Surrogate-model predictions

the pentatantalum trisilicide (110) [I4/mcm]/TmTl (100) [Pm-3m] interface was studied in ML-predicted r²SCAN+rVV10, where its work of interfacial separation equals 3.21 J m-2.

Within ML-predicted r²SCAN+rVV10, the strontium nitride iodide (0001) [R-3m]/CaMg2Sb2 (0001) [P-3m1] interface is found to have a work of interfacial separation of 0.24 J m-2.

the strontium carbonate (101) [Pnma]/zirconia (100) [Pca21] interface was studied in ML-predicted r²SCAN+rVV10, where its work of interfacial separation equals 1.07 J m-2.

Within ML-predicted r²SCAN+rVV10, the boron nitride (110) [F-43m]/BaO2H2 (001) [P21/c] interface is found to have a work of interfacial separation of 0.48 J m-2.

the RbHoO2 (0001) [R-3m]/strontium zirconate (110) [Pm-3m] interface was studied in ML-predicted r²SCAN+rVV10, where its work of interfacial separation equals 0.26 J m-2.

Fd-3m YRh2(100) on Fd-3m Si(110) was studied in ML-predicted r²SCAN+rVV10 (remark: this method failed a lab check: work of separation), where its work of interfacial separation equals 3.55 J m-2.

Pm-3m RuAl(111) on P21/m V2O5(001) was studied in ML-predicted r²SCAN+rVV10 (remark: this method failed a lab check: work of separation), where its work of interfacial separation equals 2.49 J m-2.

Within ML-predicted r²SCAN+rVV10, the iridium (110) [Fm-3m]/tantalum nitride (11-20) [P-62m] interface is found to have a work of interfacial separation of 3.14 J m-2.

Within ML-predicted r²SCAN+rVV10, the scandium (0001)/ditungsten boride (101) interface (remark: this method has passed no lab check, and failed one on pairs that react) is found to have a work of separation (WoS) of 4.54 J m-2.

Within ML-predicted r²SCAN+rVV10, Na(110) on Ti-ended Ti2SC(0001) (211 MAX structure) (remark: this method has passed no lab check, and failed one on pairs that react) is found to have a work of separation (WoS) of 1.24 J m-2.

Within ML-predicted r²SCAN+rVV10, the potassium sulfate (100) [Pnma]/Ge2ON2 (110) [Cmc21] interface is found to have a work of interfacial separation of 0.96 J m-2.

the zinc telluride (110) [F-43m]/barium hydride chloride (001) [P4/nmm] interface was studied in ML-predicted r²SCAN+rVV10, where its work of interfacial separation equals 0.18 J m-2.

Within ML-predicted r²SCAN+rVV10, the niobium (110) [Im-3m]/Ag2BaGeS4 (110) [I-42m] interface (remark: this method failed a lab check: work of separation) is found to have a work of interfacial separation of 2.26 J m-2.

Within ML-predicted r²SCAN+rVV10, Sr(001) on Sc-ended ScB2(11−21) (aluminium diboride structure) (remark: this method has passed no lab check, and failed one on pairs that react) is found to have a work of separation (WoS) of 1.22 J m-2.

the NdHg (110) [Pm-3m]/Hf5Si3 (10-10) [P63/mcm] interface was studied in ML-predicted r²SCAN+rVV10, where its work of interfacial separation equals 2.79 J m-2.

Fm-3m Au(100) on Fdd2 Au2O3(110) was studied in ML-predicted r²SCAN+rVV10 (remark: this method failed a lab check: work of separation), where its work of interfacial separation equals 2.35 J m-2.

the strontium (111)/corundum-type alumina (01−12) interface was studied in ML-predicted r²SCAN+rVV10 (remark: this method failed a lab check: a work of adhesion's change between two substrates), where its work of separation (WoS) equals 1.02 J m-2.

Within ML-predicted r²SCAN+rVV10, the barium fluoride (110) [Fm-3m]/molybdenum trioxide (100) [Pnma] interface is found to have a work of interfacial separation of 0.18 J m-2.

Within ML-predicted r²SCAN+rVV10, the Pd2B (010) [Pnnm]/NdMg2 (110) [Fd-3m] interface is found to have a work of interfacial separation of 2.94 J m-2.

C2/c BiVO4(110) on Pnma BaCO3(001) was studied in ML-predicted r²SCAN+rVV10, where its work of interfacial separation equals 0.76 J m-2.

Fm-3m CaO(100) on R-3c NdAlO3(01-12) was studied in ML-predicted r²SCAN+rVV10, where its work of interfacial separation equals 1 J m-2.

the BaAg5 (10-10) [P6/mmm]/barium oxide (100) [Fm-3m] interface was studied in ML-predicted r²SCAN+rVV10 (remark: this method failed a lab check: work of separation), where its work of interfacial separation equals 0.66 J m-2.

Pm-3m PrHg(100) on F-43m InP(110) was studied in ML-predicted r²SCAN+rVV10 (remark: this method failed a lab check: work of separation), where its work of interfacial separation equals 2.09 J m-2.

Within ML-predicted r²SCAN+rVV10, P42/mnm TiO2(110) on Fm-3m Li2Te(110) is found to have a work of interfacial separation of 0.95 J m-2.